Estimated by a model fitted to DFT

## w-AlN, Al-site Zr adjacent to an interstitial Ni atom
surrogate hybrid DFT (HSE06) results
binding energy (positive if they attract) (Zr_Al(0) + Ni_i(0) → Zr_Al–Ni_i(0)): 0.69 eV